Surrogate-model predictions

AlAs in F-43m, Zr on interstitial sites, q = +2, zinc-blende by surrogate r2SCAN -> rate-limiting migration barrier 1.89 eV
SiC in P63mc, In hopping via vacancies, 4H, on C's site, paired with a vacancy of C, charge +1 by ML-HSE06 -> migration enthalpy 6.57 eV
TiO2, Ca on the Ti site paired with a Ti vacancy, q = -6, rutile by estimated r2SCAN -> long-range migration barrier 1.88 eV
MgO in Fm-3m, migration of interstitial Bi, rock-salt, charge +3 by ML-r2SCAN -> migration barrier 2.31 eV